Estimates for ideal, clean interfaces

[ML-estimated r2SCAN+rVV10] Im-3m W(110) on P-3m1 La2O2S(01-11) (remark: this method failed a lab check: work of separation): work of interfacial separation = 1.4 J/m2
[ML-estimated r2SCAN+rVV10] P-31m InSiTe3(0001)/P63mc InN(0001)A junction: work of interfacial separation = 1.3 J/m2